Estimates, from a fitted model

For each compound: ML-estimated bulk modulus [GPa]; ML-estimated volume per atom [Å³]
Na0.86K0.3In1.18Sb0.66O4 111 12.89
Fe₀.₂₅Co₀.₇₅SbAu (F4̄3m) 125 17.53
Ir₀.₉₅Cu₀.₀₅O₂ 288 10.68
CsEuFe₄P₄ 58 18.54
GeO₄Si 45.4 12.83
Cl₃SV 13.5 23.6
BiNi₂O₇Sr₂ (I4/mmm) 125 12.39
Cl₉K₃La₂ 23.8 28.7